Rough figures, taken from calculations and perturbed at random

crystal; space group; system; theory; remark; charge-state transition level (+1/0) referenced to the VBM [eV]
ZrHfO₄; Pc, no. 7; W-Ga pair (W_Hf–Ga_Hf), an ordered alloy; approximate HSE06; a level of Ga_Hf–W_Hf may be missing; 3.56